VCrBa2O6 (P-3c1) | ML-r2SCAN+U shifted to the HSE06 gap | direct absorption onset at α = 10 μm⁻¹ 2.87 eV
KTaSiS5 (P-1) | ML-r2SCAN shifted to the HSE06 gap | direct absorption onset at α = 10 μm⁻¹ 2.07 eV
C22Ge36MnN6O12 (P-1) | ML-r2SCAN+rVV10 shifted to the HSE06 gap | direct absorption onset at α = 10 μm⁻¹ 3.41 eV
Cu2Rb3Te2Cl11 (P2/c) | ML-r2SCAN shifted to the HSE06 gap | direct absorption onset at α = 10 μm⁻¹ 2.57 eV
BaMgSiSe4 (P21/m) | ML-r2SCAN+rVV10 shifted to the HSE06 gap | direct absorption onset at α = 10 μm⁻¹ 4.02 eV
In13Al2PN14 (P2_1) | ML-r2SCAN+rVV10 shifted to the HSE06 gap | direct absorption onset at α = 10 μm⁻¹ 2.48 eV
H23C20N5F2 (Fmmm) | ML-r2SCAN+rVV10 shifted to the HSE06 gap | direct absorption onset at α = 10 μm⁻¹ 4.05 eV
AcIn(PO4)2 (P-3) | ML-r2SCAN+U shifted to the HSE06 gap | direct absorption onset at α = 10 μm⁻¹ 7.24 eV